Machine-learning estimates for real and hypothetical materials.

According to ML-r2SCAN, tetragonal Ag1 Rb2 S4 Sb1 (I-42m) has a formation energy of -0.8 eV per atom.
According to ML-r2SCAN with HSE06 band edges, Be on B's site in Al7BN8 (Cm) (remark: further charges may be stable) has an ε(0/−1) − E_v of 1.0 eV.
At the ML-r2SCAN level, a Ti2Cu3 contact on AlAs (001) shows an interfacial energy of 0.3 J m-2.
According to ML-r2SCANh, CeV2O6(IO3) (Pbcm) has a formation energy of -2.3 eV per atom.